Na3Zn2WTe6 (C2/m, no. 12) / ML-r2SCAN+U / electron effective mass 1.0 m_e
GeSbSe (Cmm2, no. 35) / ML-r2SCAN+rVV10 / electron effective mass 0.4 m_e
SbAsSe3 (P21/m) / ML-r2SCAN+rVV10 / electron effective mass 0.24 m_e
ordered Rb0.5K0.5O (P-62m, no. 189) / ML-r2SCAN+rVV10 / electron effective mass 0.6 m_e
CdAl2GeAs4 (I-42m) / ML-r2SCAN+rVV10 / electron effective mass 0.20 m_e
H9Se2NCl3 (P-1, no. 2) / ML-r2SCAN+rVV10 / electron effective mass 0.9 m_e
Sr24Te5Se4S15 (Cm, no. 8) / ML-r2SCAN+rVV10 / electron effective mass 0.5 m_e
RaCaFe4O7 (Cc, no. 9) / ML-r2SCAN+U / electron effective mass 23 m_e